Machine-learning estimates for possibly hypothetical materials (not first-principles results).

1. amorphous Ge24Sb10Te52Ga14: ML-r²SCAN+D3 (remark: a learned potential made the glass) predicted gap without tail states 1.07 eV
2. hexagonal As2BaCo3 (P6/mmm): ML-hybrid DFT (HSE06) predicted band gap 0.00 eV
3. film of Pnma GdScO3(110) on Immm CsO(010): ML-r²SCAN+rVV10 with HSE06 band edges (remark: 4f levels left out) valence offset (film less substrate) -1.70 eV
4. Ta0.61Si0.24Y0.15O2.23 glass: ML-hybrid DFT (HSE06) (remark: a learned potential made the glass) predicted gap with tail states 4.85 eV